compound, space group, functional, volume-normalised absorption cross-section of a small spherical particle in water over 400–700 nm [μm²/μm³]
La6Au5, Cmmm, ML-r2SCAN, 34.6
Zr4Ti6Au2C7 (zirconium titanium gold carbide), R-3, ML-r2SCAN, 14.8
Au4TeY, P4/mmm, ML-r2SCAN, 18.1
Fe2N3Si, Cmc21, ML-r2SCAN, 10.6
BCNiTi, P4/nmm, ML-r2SCAN, 14.7
YCu4Al8P (yttrium copper aluminum phosphide), I4/mmm, ML-r2SCAN, 11.3
As2SSn6Te3, C2/m, ML-r2SCAN+rVV10, 8.52
Ce2Co3P4 (cerium cobalt phosphide), P-4m2, ML-r2SCAN, 14.8
Sm-Be-Zn-Cu compound SmBe13Zn3Cu4, P-3m1, ML-r2SCAN, 14.8
La-Pt-Al compound La2PtAl, P4/mmm, ML-r2SCAN, 18.9
Ti3WMo2B4, Amm2, ML-r2SCAN, 10.6
BaAg3Ga4, P4/mmm, ML-r2SCAN, 17.9